Task: estimate the ML-r2SCAN+rVV10 result for amorphous (TeO2)0.684(Al2O3)0.23(P2O5)0.086 (remark: a learned potential made the glass).
Answer: average cation CN 4.09

Q: What does ML-r2SCAN+rVV10 give for amorphous (La2O3)0.351(SiO2)0.432(PbO)0.216 (remark: a learned potential made the glass)?
A: The average cation CN is 5.70.

Task: estimate the ML-r2SCAN+rVV10 result for amorphous (SiO2)0.643(Al2O3)0.117(TiO2)0.187(B2O3)0.053 (remark: a learned potential made the glass).
Answer: average cation CN 4.05

Task: estimate the ML-r2SCAN+rVV10 result for amorphous Si87B13 oxynitride with 5% N (remark: a learned potential made the glass).
Answer: average cation CN 3.85